Q: What does ML-HSE06 give for K4NpO5 (P4/n)?
A: The predicted smallest direct gap is 3.94 eV.

Task: estimate the ML-r2SCAN+rVV10 result for Rb2TeBr2Cl4 (#87).
Answer: predicted smallest direct gap 2.76 eV

Q: What does ML-HSE06 give for Cs3Cd2NiF9 (#164)?
A: The predicted smallest direct gap is 5.57 eV.

Q: What does ML-HSE06 give for Ca(SH)Br (#186)?
A: The predicted smallest direct gap is 5.37 eV.

Task: estimate the ML-HSE06 result for Zn2CdTe3 (Imm2).
Answer: predicted smallest direct gap 1.96 eV

Q: What does ML-r2SCAN give for Sr8Eu3LuV4O24 (#146)?
A: The predicted smallest direct gap is 0.47 eV.

Q: What does ML-HSE06 give for GaNbSb8Se3S15 (P-3m1)?
A: The predicted smallest direct gap is 0.83 eV.

Q: What does ML-r2SCAN+rVV10 give for C4H6Mg2O (Fm-3m)?
A: The predicted smallest direct gap is 3.82 eV.